Values estimated by a neural network for known or invented materials (not calculations).

[ML-r2SCAN] PbO (P212121): high-frequency relative permittivity = 6.2
[ML-HSE06] Pa2ThO7 (R-3m): high-frequency relative permittivity = 4.8
[ML-HSE06] Al3Sc3LuEuO12 (Fmm2): high-frequency relative permittivity = 3.9
[ML-r2SCAN] ordered In0.75Al0.25Sb0.5As0.5 (C2): ion-clamped dielectric constant (r²SCAN) = 13
[ML-r2SCAN+U and HSE06] Au2MnWO6 (P21/c): high-frequency relative permittivity = 7.0
[ML-r2SCAN] CeSrKSbO6 (F-43m): high-frequency relative permittivity = 4.3
[ML-r2SCAN] Ta2O5 (P4_12_12): high-frequency relative permittivity = 4.7
[ML-r2SCAN] Np2Ba3O7 (I4/mmm): ion-clamped dielectric constant (r²SCAN) = 4.5
[ML-r2SCAN] Th3PoO8 (Cm): high-frequency relative permittivity = 4.9
[ML-r2SCAN] Rb2Si3SnGe5 (P-1): ion-clamped dielectric constant (r²SCAN) = 13
[ML-r2SCAN and r2SCAN+rVV10] Cs2GeSe4 (C2/m): high-frequency relative permittivity = 4.4
[ML-r2SCAN and r2SCAN+rVV10] YCaSr2AsSe6 (P-3m1): high-frequency relative permittivity = 7.3